{"formula": "InBi₃Ge₂Se₈", "sg": "C2/m", "case": "(20-1) surface, from the bulk band edges", "xc": "ML-HSE06", "ionization energy [eV]": 5.13}
{"formula": "Zn3CoTaN4", "sg": "P212121", "case": "(101) surface, from the bulk band edges", "xc": "ML-HSE06", "ionization energy [eV]": 5.09}
{"formula": "NdYZnS₄", "sg": "Imma", "case": "(110) surface, from the bulk band edges", "xc": "ML-r2SCAN", "remark": "4f levels left out", "ionization energy [eV]": 5.77}
{"formula": "Mo₂Cu₂O₅Cl₂", "sg": "P-4", "case": "(001) surface, from the bulk band edges", "xc": "ML-HSE06", "ionization energy [eV]": 6.77}
{"formula": "BaBiO₅As", "sg": "P2₁/c", "case": "(001) surface, from the bulk band edges", "xc": "ML-HSE06", "ionization energy [eV]": 6.43}
{"formula": "B2CO", "sg": "I-42d", "case": "(102) surface, from the bulk band edges", "xc": "ML-r2SCAN", "ionization energy [eV]": 5.98}
{"formula": "Ga₂ZnSiSb₄", "sg": "I-42m", "case": "(110) surface, from the bulk band edges", "xc": "ML-r2SCAN", "ionization energy [eV]": 4.73}
{"formula": "Sc₄Ca₃O₉", "sg": "C2/m", "case": "(201) surface, from the bulk band edges", "xc": "ML-HSE06", "ionization energy [eV]": 6.26}
{"formula": "Si2SbAs3S4", "sg": "P4/n", "case": "(100) surface, from the bulk band edges", "xc": "ML-r2SCAN+rVV10", "ionization energy [eV]": 5.53}
{"formula": "WFeO₃", "sg": "R-3", "case": "(0001) surface, from the bulk band edges", "xc": "ML-r2SCAN+U", "ionization energy [eV]": 4.10}
{"formula": "CaPTe₃", "sg": "P2₁/c", "case": "(101) surface, from the bulk band edges", "xc": "ML-HSE06", "ionization energy [eV]": 5.61}
{"formula": "TiMn₂O₅", "sg": "C2/c", "case": "(110) surface, from the bulk band edges", "xc": "ML-r2SCAN+U", "ionization energy [eV]": 6.19}
{"formula": "MoMg₃N₄", "sg": "Pmn2₁", "case": "(110) surface, from the bulk band edges", "xc": "ML-r2SCAN", "ionization energy [eV]": 4.89}
{"formula": "GaYO₃", "sg": "Pnma", "case": "(110) surface, from the bulk band edges", "xc": "ML-HSE06", "ionization energy [eV]": 7.86}
{"formula": "CdHg₂SeS₂", "sg": "Cm", "case": "(010) surface, from the bulk band edges", "xc": "ML-HSE06", "ionization energy [eV]": 6.14}
{"formula": "AgInGeS4", "sg": "I-4", "case": "(102) surface, from the bulk band edges", "xc": "ML-r2SCAN", "ionization energy [eV]": 6.56}
{"formula": "Rb2PuO2Cl4", "sg": "C2/m", "case": "(100) surface, from the bulk band edges", "xc": "ML-r2SCAN+rVV10", "ionization energy [eV]": 6.48}
{"formula": "BaSr4Ca3Ge4", "sg": "Pnma", "case": "(001) surface, from the bulk band edges", "xc": "ML-HSE06", "ionization energy [eV]": 2.44}
{"formula": "ZrGe2O6", "sg": "P1", "case": "(010) surface, from the bulk band edges", "xc": "ML-HSE06", "ionization energy [eV]": 9.43}
{"formula": "MnMgLa₂O₆", "sg": "Pnnm", "case": "(101) surface, from the bulk band edges", "xc": "ML-HSE06", "ionization energy [eV]": 5.36}
{"formula": "Ta₂Y₂Ca₂SrBaO₁₂", "sg": "C2", "case": "(001) surface, from the bulk band edges", "xc": "ML-r2SCAN", "ionization energy [eV]": 4.27}
{"formula": "FeGeSbO₆", "sg": "P-31c", "case": "(10-12) surface, from the bulk band edges", "xc": "ML-HSE06", "ionization energy [eV]": 8.97}
{"formula": "ZrBa₄As₄", "sg": "P4₂/nmc", "case": "(110) surface, from the bulk band edges", "xc": "ML-HSE06", "ionization energy [eV]": 3.36}
{"formula": "Bi₂Ba₄S₇", "sg": "R-3m", "case": "(10-14) surface, from the bulk band edges", "xc": "ML-r2SCAN+rVV10", "ionization energy [eV]": 4.27}
{"formula": "LiCaSb", "sg": "Pnma", "case": "(101) surface, from the bulk band edges", "xc": "ML-HSE06", "ionization energy [eV]": 3.13}
{"formula": "CoRh₂Ba₂F₁₂", "sg": "P-1", "case": "(1-10) surface, from the bulk band edges", "xc": "ML-r2SCAN+U", "ionization energy [eV]": 6.34}
{"formula": "Ga₉Sb₇Se₉", "sg": "R3", "case": "(10-14) surface, from the bulk band edges", "xc": "ML-HSE06", "ionization energy [eV]": 5.41}
{"formula": "GaScSr₂O₅", "sg": "Imma", "case": "(011) surface, from the bulk band edges", "xc": "ML-HSE06", "ionization energy [eV]": 4.65}
{"formula": "HgZn3Te4", "sg": "Pmn21", "case": "(110) surface, from the bulk band edges", "xc": "ML-HSE06", "ionization energy [eV]": 5.46}
{"formula": "SnCuF₆", "sg": "R-3", "case": "(10-14) surface, from the bulk band edges", "xc": "ML-HSE06", "ionization energy [eV]": 10.30}
{"formula": "MoAl₂O₆", "sg": "P4₂/mnm", "case": "(110) surface, from the bulk band edges", "xc": "ML-HSE06", "ionization energy [eV]": 8.49}
{"formula": "layered hexagonal MoMgN₂", "case": "(30-31) surface, from the bulk band edges", "xc": "ML-r2SCAN", "ionization energy [eV]": 3.40}